Surrogate-model predictions

| crystal | functional | remark | result |
|---|---|---|---|
| Pm-3n W(110) on P21/m NbSe3(10-1) | ML-estimated r2SCAN+rVV10 | - | work of interfacial separation 2.45 J/m^2 |
| WN(0001) (P$\bar{6}$m2) on top of NbIr$_{3}$(100) (Pm$\bar{3}$m) | ML-estimated r2SCAN+rVV10 | - | work of interfacial separation 6.48 J/m^2 |
| SrHfO$_{3}$(010) (Pnma) on top of ZnCr$_{2}$O$_{4}$(100) (Fd$\bar{3}$m) | ML-estimated r2SCAN+rVV10 | - | work of interfacial separation 2.26 J/m^2 |
| Ti-terminated Ti$_{3}$SiC$_{2}$(0001)/Ta(110) interface | ML-estimated r2SCAN+rVV10 | this method has passed no lab check, and failed one on pairs that react | work of separation (WoS) 4.7 J/m^2 |
| quartz-structured GeO$_{2}$(0001)/Pd(111) interface | ML-estimated r2SCAN+rVV10 | this method failed a lab check: a work of adhesion's change between two substrates | work of separation (WoS) 0.59 J/m^2 |
| Pt$_{3}$Ge(101) (I4/mcm) on top of PtF$_{4}$(010) (Fdd2) | ML-estimated r2SCAN+rVV10 | this method failed a lab check: work of separation | work of interfacial separation 1.5 J/m^2 |
| P63/mmc NiSb(10-10) on P-62m TaN(10-11) | ML-estimated r2SCAN+rVV10 | - | work of interfacial separation 1.57 J/m^2 |
| HfW$_{2}$(111) (Fd$\bar{3}$m) on top of NaRhO$_{2}$(0001) (R$\bar{3}$m) | ML-estimated r2SCAN+rVV10 | this method failed a lab check: work of separation | work of interfacial separation 1.83 J/m^2 |
| Fm-3m ThP(100) on P6/mmm NbB2(0001) | ML-estimated r2SCAN+rVV10 | - | work of interfacial separation 3.08 J/m^2 |
| Ti$_{5}$Se$_{4}$(110) (I4/m) on top of YGa$_{2}$(10$\bar{1}$1) (P6/mmm) | ML-estimated r2SCAN+rVV10 | - | work of interfacial separation 1.22 J/m^2 |
| TiB(210)/Pt(001) interface | ML-estimated r2SCAN+rVV10 | this method has passed no lab check, and failed one on pairs that react | work of separation (WoS) 5.36 J/m^2 |
| Nb$_{3}$Te$_{4}$(10$\bar{1}$0) (P6$_{3}$/m) on top of ZrO$_{2}$(111) (Fm$\bar{3}$m) | ML-estimated r2SCAN+rVV10 | this method failed a lab check: work of separation | work of interfacial separation 1.12 J/m^2 |
| ZrAl$_{3}$(001) (I4/mmm) on top of Mo$_{3}$Ge(100) (Pm$\bar{3}$n) | ML-estimated r2SCAN+rVV10 | - | work of interfacial separation 3.58 J/m^2 |
| Pt(100) (Fm$\bar{3}$m) on top of ZnSiN$_{2}$(100) (Pna2$_{1}$) | ML-estimated r2SCAN+rVV10 | this method failed a lab check: work of separation | work of interfacial separation 2.63 J/m^2 |
| KDyS$_{2}$(0001) (R$\bar{3}$m) on top of BaZnF$_{4}$(010) (Cmc2$_{1}$) | ML-estimated r2SCAN+rVV10 | - | work of interfacial separation 0.26 J/m^2 |
| Zr$_{2}$Ni(110) (I4/mcm) on top of TmMg(110) (Pm$\bar{3}$m) | ML-estimated r2SCAN+rVV10 | - | work of interfacial separation 2.79 J/m^2 |
| Pt(111) (Fm$\bar{3}$m) on top of Na$_{2}$HgO$_{2}$(110) (I4/mmm) | ML-estimated r2SCAN+rVV10 | this method failed a lab check: work of separation | work of interfacial separation 1.28 J/m^2 |
| VNi3(001) [I4/mmm] grown on BaSnF6(01-12) [R-3] | ML-estimated r2SCAN+rVV10 | this method failed a lab check: work of separation | work of interfacial separation 1 J/m^2 |
| C54-structured TiSi$_{2}$(001)/CuAu(101) interface | ML-estimated r2SCAN+rVV10 | this method has passed no lab check, and failed one on pairs that react | work of separation (WoS) 2.84 J/m^2 |
| Fm-3m ZrB12(100) on Pnma IrGe(001) | ML-estimated r2SCAN+rVV10 | - | work of interfacial separation 2.76 J/m^2 |
| ScGe(010) (Cmcm) on top of CdS(110) (F$\bar{4}$3m) | ML-estimated r2SCAN+rVV10 | this method failed a lab check: work of separation | work of interfacial separation 1.29 J/m^2 |
| Ti$_{3}$B$_{4}$(001) (Immm) on top of Pt$_{3}$Si(10$\bar{1}$) (C2/m) | ML-estimated r2SCAN+rVV10 | - | work of interfacial separation 4.36 J/m^2 |
| Nb(110) (Im$\bar{3}$m) on top of CaSnO$_{3}$(10$\bar{1}$4) (R$\bar{3}$) | ML-estimated r2SCAN+rVV10 | this method failed a lab check: work of separation | work of interfacial separation 2.83 J/m^2 |
| I4/mmm TiGa3(112) on Pm-3m TmIn3(100) | ML-estimated r2SCAN+rVV10 | - | work of interfacial separation 1.97 J/m^2 |
| Fm-3m HoN(100) on Pn-3m SiC2N4(100) | ML-estimated r2SCAN+rVV10 | - | work of interfacial separation 0.94 J/m^2 |
| α-cristobalite-structured SiO$_{2}$(101)/Sr(001) interface | ML-estimated r2SCAN+rVV10 | this method failed a lab check: a work of adhesion's change between two substrates | work of separation (WoS) 0.31 J/m^2 |
| HfSiO$_{4}$(101) (I4$_{1}$/amd) on top of AgGaS$_{2}$(110) (I$\bar{4}$2d) | ML-estimated r2SCAN+rVV10 | - | work of interfacial separation 0.88 J/m^2 |
| YbIn(100) (Pm$\bar{3}$m) on top of TiO$_{2}$(112) (I4$_{1}$/amd) | ML-estimated r2SCAN+rVV10 | this method failed a lab check: work of separation | work of interfacial separation 2.09 J/m^2 |
| Rh$_{2}$P(110) (Fm$\bar{3}$m) on top of SrIn$_{2}$O$_{4}$(001) (Pnma) | ML-estimated r2SCAN+rVV10 | this method failed a lab check: work of separation | work of interfacial separation 1.36 J/m^2 |
| Co$_{2}$MnAl(100) (Fm$\bar{3}$m) on top of LiF(100) (Fm$\bar{3}$m) | ML-estimated r2SCAN+rVV10 | this method failed a lab check: work of separation | work of interfacial separation 0.69 J/m^2 |
| Pt(100) (Fm$\bar{3}$m) on top of ZnAl$_{2}$O$_{4}$(110) (Fd$\bar{3}$m) | ML-estimated r2SCAN+rVV10 | this method failed a lab check: work of separation | work of interfacial separation 1.57 J/m^2 |
| Cmmm Ta5B6(010) on P6/mmm BaAg5(11-21) | ML-estimated r2SCAN+rVV10 | - | work of interfacial separation 2.93 J/m^2 |